amorphous ZrO2-BaO-HfO2-Al2O3 (molar ratio 45.8:31.2:18.8:4.2) by ML-r²SCAN+rVV10 (remark: a learned potential made the glass) → formation energy relative to the pure elements -3.55 eV atom⁻¹
amorphous Si0.4Hf0.33Al0.27O0.95N0.61 by ML-r²SCAN+rVV10 (remark: a learned potential made the glass) → formation energy relative to the pure elements -2.47 eV atom⁻¹
amorphous Fe68B25Te7 by ML-r2SCAN (remark: a learned potential made the glass) → formation energy relative to the pure elements 0.05 eV atom⁻¹
amorphous Hf51Al24Zr21Ti4 oxide by ML-r²SCAN+rVV10 (remark: a learned potential made the glass) → formation energy relative to the pure elements -3.59 eV atom⁻¹
amorphous B2O3-SnO2-ZnO (molar ratio 25.8:40.3:34) by ML-r²SCAN+rVV10 (remark: a learned potential made the glass) → formation energy relative to the pure elements -2.02 eV atom⁻¹
amorphous Zr43Se40Mg17 by ML-r²SCAN+rVV10 (remark: a learned potential made the glass) → formation energy relative to the pure elements -1.00 eV atom⁻¹
amorphous HfO2-Ta2O5-La2O3 (molar ratio 82.4:13.5:4.1) by ML-r²SCAN+rVV10 (remark: a learned potential made the glass) → formation energy relative to the pure elements -3.58 eV atom⁻¹
amorphous H47B38W15 (2.069 g/cm3) by ML-r²SCAN+rVV10 (remark: a learned potential made the glass) → formation energy relative to the pure elements 0.11 eV atom⁻¹
amorphous Ca80Zr16Mg4 by ML-r2SCAN (remark: a learned potential made the glass) → formation energy relative to the pure elements 0.13 eV atom⁻¹
amorphous Ti76Ta24 oxide by ML-r²SCAN+rVV10 (remark: a learned potential made the glass) → formation energy relative to the pure elements -3.22 eV atom⁻¹
amorphous TiO2/SnO2-doped ZrO2 (13 mol% TiO2 and 11 mol% SnO2) by ML-r²SCAN+rVV10 (remark: a learned potential made the glass) → formation energy relative to the pure elements -3.42 eV atom⁻¹
amorphous Fe52Y22Co20B6 by ML-r2SCAN (remark: a learned potential made the glass) → formation energy relative to the pure elements 0.06 eV atom⁻¹
amorphous In26Se66S8 by ML-r²SCAN+rVV10 (remark: a learned potential made the glass) → formation energy relative to the pure elements -0.33 eV atom⁻¹
amorphous Zr0.73Sr0.27O0.71N0.68 by ML-r²SCAN+rVV10 (remark: a learned potential made the glass) → formation energy relative to the pure elements -2.55 eV atom⁻¹
amorphous SiO2-B2O3-GeO2 (molar ratio 60.6:29:10.3) by ML-r²SCAN+rVV10 (remark: a learned potential made the glass) → formation energy relative to the pure elements -2.68 eV atom⁻¹
amorphous ZrO2-PbO (molar ratio 79:21) by ML-r²SCAN+rVV10 (remark: a learned potential made the glass) → formation energy relative to the pure elements -3.29 eV atom⁻¹